A fitted model's guesses (not calculations)

| formula | space group | theory | remark | result |
|---|---|---|---|---|
| SrLa3Bi2Te6 | C2/m | ML-r²SCAN+rVV10 | - | E_f -1.4 eV/atom |
| Si₀.₅₈Y₀.₃₇Al₀.₀₅O₀.₂₂₉N₁.₀₄₁ glass | - | ML-r²SCAN+rVV10 | a learned potential made the glass | modulus of elasticity 164 GPa |